## Au(001) on TiO2-ended BaTiO3(001) (cubic perovskite structure)
ML-r²SCAN+rVV10 results
remark: this method failed a lab check
work of interfacial separation per unit area: 0.96 J/m²

## interface between TiAl(101) and W-ended WC(0001)
ML-r²SCAN+rVV10 results
remark: this method failed a lab check
work of interfacial separation per unit area: 4.58 J/m²

## interface between W(110) and CaO(001)
ML-r²SCAN+rVV10 results
remark: this method failed a lab check
work of interfacial separation per unit area: 1.14 J/m²

## interface between Ir(111) and C-ended MoC(0001)
ML-r²SCAN+rVV10 results
remark: this method failed a lab check
work of interfacial separation per unit area: 5.78 J/m²

## interface between K(110) and NaTaO3(120)
ML-r²SCAN+rVV10 results
remark: this method failed a lab check
work of interfacial separation per unit area: 0.62 J/m²

## interface between Be(0001) and rock salt-type TaN(001)
ML-r²SCAN+rVV10 results
remark: this method failed a lab check
work of interfacial separation per unit area: 2.63 J/m²

## interface between Ta(110) and CaTiO3(001)
ML-r²SCAN+rVV10 results
remark: this method failed a lab check
work of interfacial separation per unit area: 2.32 J/m²

## interface between Mg(0001) and TeO2(101)
ML-r²SCAN+rVV10 results
remark: this method failed a lab check
work of interfacial separation per unit area: 3.25 J/m²

## interface between TiAl(101) and NbN(001)
ML-r²SCAN+rVV10 results
remark: this method failed a lab check
work of interfacial separation per unit area: 2.59 J/m²

## interface between Mg(0001) and BeAl2O4(100)
ML-r²SCAN+rVV10 results
remark: this method failed a lab check
work of interfacial separation per unit area: 1.41 J/m²

## Nb(110) on Sr-ended SrVO3(001) (cubic perovskite structure)
ML-r²SCAN+rVV10 results
remark: this method failed a lab check
work of interfacial separation per unit area: 1.51 J/m²

## interface between Hf(0001) and ThO2(110)
ML-r²SCAN+rVV10 results
remark: this method failed a lab check
work of interfacial separation per unit area: 1.64 J/m²